Machine-learning estimates, not calculations

C2/c SnNb2O6(001) on P-3m1 SrMg2Bi2(10-11)
functional: ML-predicted r2SCAN+rVV10
W_sep: 1.17 J m⁻²

film of Pt (111) on VSi2 (11−21)
functional: ML-predicted r2SCAN+rVV10
remark: this method has passed no lab check, and failed one on pairs that react
W_sep: 4.64 J m⁻²

tetragonal ZrH2 (101) deposited on anti-ThCr2Si2-type La2BiO2 (103)
functional: ML-predicted r2SCAN+rVV10
W_sep: 1.15 J m⁻²

cubic Pd13Te3 (111) deposited on hexagonal AuSn (0001)
functional: ML-predicted r2SCAN+rVV10
W_sep: 2.86 J m⁻²

orthorhombic Nb2B3 (010) deposited on tetragonal Rb2CaH4 (001)
functional: ML-predicted r2SCAN+rVV10
remark: this method failed a lab check: work of separation
W_sep: 0.55 J m⁻²

cubic V3Ge (100) deposited on fcc Co (111)
functional: ML-predicted r2SCAN+rVV10
W_sep: 4.32 J m⁻²

cubic LaPt2 (111) deposited on cubic SiC2N4 (111)
functional: ML-predicted r2SCAN+rVV10
remark: this method failed a lab check: work of separation
W_sep: 1.84 J m⁻²

film of Nb (110) on Ca-ended CaTiO3 (010)
functional: ML-predicted r2SCAN+rVV10
remark: this method failed a lab check: a work of adhesion's change between two substrates
W_sep: 1.41 J m⁻²

trigonal SiTe2 (01-11) deposited on M'-GdTaO4 (001)
functional: ML-predicted r2SCAN+rVV10
remark: this method failed a lab check: work of separation
W_sep: 0.7 J m⁻²

cubic Cu3Au (110) deposited on SiO2 (110) [I-42d]
functional: ML-predicted r2SCAN+rVV10
remark: this method failed a lab check: work of separation
W_sep: 1.46 J m⁻²

bcc W (111) deposited on hexagonal HfB2 (10-11)
functional: ML-predicted r2SCAN+rVV10
W_sep: 4.1 J m⁻²

cubic NdSe (100) deposited on hexagonal YGa2 (10-11)
functional: ML-predicted r2SCAN+rVV10
W_sep: 1.32 J m⁻²

P63/mmc Ti3Al(10-10) on P42/mnm TiO2(101)
functional: ML-predicted r2SCAN+rVV10
remark: this method failed a lab check: work of separation
W_sep: 3.45 J m⁻²

film of RuAl (110) on Zr-ended ZrB2 (0001)
functional: ML-predicted r2SCAN+rVV10
remark: this method has passed no lab check, and failed one on pairs that react
W_sep: 4.71 J m⁻²

pyrochlore Ca2Nb2O7 (110) deposited on cubic CeO2 (110)
functional: ML-predicted r2SCAN+rVV10
W_sep: 1.36 J m⁻²

monoclinic TaSe3 (001) deposited on monoclinic CuAl (11-2)
functional: ML-predicted r2SCAN+rVV10
W_sep: 1.21 J m⁻²

I4/mmm Gd2BiO2(001) on Fm-3m Al(110)
functional: ML-predicted r2SCAN+rVV10
W_sep: 2.01 J m⁻²

Pm-3m ScPd3(111) on Fm-3m Au(111)
functional: ML-predicted r2SCAN+rVV10
W_sep: 3.2 J m⁻²

P63/mmc Co(0001) on Fm-3m Au(110)
functional: ML-predicted r2SCAN+rVV10
W_sep: 2.82 J m⁻²

fluorite-type PtIn2 (111) deposited on orthorhombic RuB2 (100)
functional: ML-predicted r2SCAN+rVV10
W_sep: 2.3 J m⁻²

P63/mmc WSe2(0001) on C2/m SrBi2O4(100)
functional: ML-predicted r2SCAN+rVV10
W_sep: 0.29 J m⁻²

rhombohedral Ga2O3 (0001) deposited on hexagonal SrAgP (0001)
functional: ML-predicted r2SCAN+rVV10
W_sep: 1.64 J m⁻²

tetragonal CoGa3 (001) deposited on tetragonal SmSF (001)
functional: ML-predicted r2SCAN+rVV10
remark: this method failed a lab check: work of separation
W_sep: 1.28 J m⁻²

D022 NbGa3 (001) deposited on tetragonal BaNb4O6 (001)
functional: ML-predicted r2SCAN+rVV10
W_sep: 1.41 J m⁻²

hexagonal Ti (0001) deposited on tetragonal CuGaSe2 (110)
functional: ML-predicted r2SCAN+rVV10
remark: this method failed a lab check: work of separation
W_sep: 2.8 J m⁻²

tetragonal Zr3Ge (100) deposited on C15 HfMo2 (100)
functional: ML-predicted r2SCAN+rVV10
W_sep: 4.4 J m⁻²

C49 ZrSi2 (021) deposited on α-SrTa2O6 (100)
functional: ML-predicted r2SCAN+rVV10
remark: this method failed a lab check: work of separation
W_sep: 0.88 J m⁻²

rhombohedral KDyS2 (0001) deposited on tetragonal PrOI (001)
functional: ML-predicted r2SCAN+rVV10
W_sep: 0.18 J m⁻²

hcp Os (0001) deposited on tetragonal CrO2 (110)
functional: ML-predicted r2SCAN+rVV10
W_sep: 1.79 J m⁻²

orthorhombic ZrSi (001) deposited on tetragonal ZrH2 (101)
functional: ML-predicted r2SCAN+rVV10
W_sep: 2.11 J m⁻²

monoclinic BiScO3 (010) deposited on orthorhombic BaMgF4 (010)
functional: ML-predicted r2SCAN+rVV10
W_sep: 0.81 J m⁻²

P-3m1 Co2AlSi2(0001) on Ccce AuSn4(001)
functional: ML-predicted r2SCAN+rVV10
W_sep: 1.69 J m⁻²